Surrogate-model predictions

| Crystal | Space group | System | Functional | Migration barrier [eV] |
|---|---|---|---|---|
| SiC | P63mc | Re migration by the vacancy mechanism, 4H, on C's site, paired with a vacancy of C, charge -1 | estimated r2SCAN | 4.16 |